Crystal	Space group	Theory	Remark	Predicted band gap [eV]
Na4InBi3F16	C2/c	ML-DFT-HSE06	-	5.99
Li6CrBi4F27	R3m	ML-GW (G₀W₀@HSE06)	-	4.35
Sc12Ni6Bi	P3m1	ML-DFT-HSE06	-	0.00
Gd3AuO6	P-1	ML-DFT-HSE06	-	3.42
C7H4OCl2	P21	ML-DFT-HSE06	-	3.84
CuS	Cmcm	ML-DFT-HSE06	-	0.00
Sc3InS6	C2	ML-DD-r²SCANH with spin-orbit coupling	-	2.34
Nd8S11	C2	ML-DFT-HSE06	4f levels left out	0.08
HfZn3Se3S3	P21/c	ML-DFT-HSE06	-	1.71
SrYON	Pca21	ML-DFT-HSE06	-	2.64
Li2Cu2ZrS4	C2/m	ML-DD-r²SCANH with spin-orbit coupling	-	0.97
MgZn2P2	P42/nmc	ML-DFT-HSE06	-	1.48
RaSr2Sb2	P-3m1	ML-DD-RSH-CAM with spin-orbit coupling	-	1.89
CaBiS2F	Pnma	ML-HSE06+D3	-	2.02
Rb2AgLuBr6	Fm-3m	ML-DFT-HSE06	-	4.26
SiBi8Sb3S4	R3m	ML-DFT-HSE06	-	0.00